Estimates for ideal, clean interfaces

According to ML-predicted r2SCAN+rVV10, nickel monoboride (110) [Cmcm]/diniobium carbide (100) [Pnma] has a work per unit area to separate the interface into two free surfaces of 4.45 J/m². At the ML-predicted r2SCAN+rVV10 level, Co2FeAl (111) [Fm-3m]/silver copper sulfide (001) [Cmcm] (remark: this method failed a lab check: work of separation) shows a work per unit area to separate the interface into two free surfaces of 2.91 J/m². At the ML-predicted r2SCAN+rVV10 level, Ti3Ge (101) [I-4]/Pd5B2 (100) [C2/c] shows a work per unit area to separate the interface into two free surfaces of 3.89 J/m². According to ML-predicted r2SCAN+rVV10, nickel disilicide (111) [Fm-3m]/erbium oxyselenide (0001) [P-3m1] (remark: this method failed a lab check: work of separation) has a work per unit area to separate the interface into two free surfaces of 2.06 J/m². According to ML-predicted r2SCAN+rVV10, barium (110) in contact with yttrium orthovanadate (110) (remark: this method failed a lab check: a work of adhesion's change between two substrates) has a reversible work per unit area to separate the interface into two free surfaces of 1.09 J/m². According to ML-predicted r2SCAN+rVV10, cobalt aluminide (100) [Pm-3m]/calcium pyrotantalate (100) [Fd-3m] (remark: this method failed a lab check: work of separation) has a work per unit area to separate the interface into two free surfaces of 1.37 J/m². At the ML-predicted r2SCAN+rVV10 level, Ti3AlN (110) [Pm-3m]/aluminum arsenide (100) [F-43m] (remark: this method failed a lab check: work of separation) shows a work per unit area to separate the interface into two free surfaces of 3.34 J/m². At the ML-predicted r2SCAN+rVV10 level, silver (111) [Fm-3m]/sodium antimonide (10-10) [P6_3/mmc] (remark: this method failed a lab check: work of separation) shows a work per unit area to separate the interface into two free surfaces of 0.71 J/m². At the ML-predicted r2SCAN+rVV10 level, indium bismuthide (001) [P4/nmm]/indium oxide (100) [Ia-3] (remark: this method failed a lab check: work of separation) shows a work per unit area to separate the interface into two free surfaces of 0.97 J/m². At the ML-predicted r2SCAN+rVV10 level, ruthenium aluminide (100) [Pm-3m]/titanium disilicide (111) [Fddd] shows a work per unit area to separate the interface into two free surfaces of 5.59 J/m². According to ML-predicted r2SCAN+rVV10, LaZn5 (10-10) [P6/mmm]/Hf2Ge (211) [I4/mcm] has a work per unit area to separate the interface into two free surfaces of 2.83 J/m². At the ML-predicted r2SCAN+rVV10 level, rubidium telluride (111) [Fm-3m]/Ba3As2O8 (0001) [R-3m] shows a work per unit area to separate the interface into two free surfaces of 0.7 J/m².